Within ML-HSE06 with spin-orbit coupling, Sn$_{3}$GeAu$_{6}$Se$_{7}$S$_{12}$ (space group R3m) is found to have an estimated energy band gap of 1.03 eV.

Within ML-r2SCAN meta-GGA, neutral V$_{Po}$ in Ti$_{3}$PoGe$_{3}$Te$_{2}$ (space group P4/nmm) (Po-rich conditions) is found to have an E$_{form}$ of 1.44 eV.

Within ML-PBE0, S$_{O}$ in GeO$_{2}$ (space group P3$_{1}$21) (remark: further charges may be stable) is found to have a transition level ε(+1/0) measured from the VBM of 1.93 eV.

Ga(010) deposited on NiSi$_{2}$(111) (fluorite structure) was studied in ML-r²SCAN+rVV10 (remark: this method failed a lab check), where its ideal work of separation equals 1.94 J/m².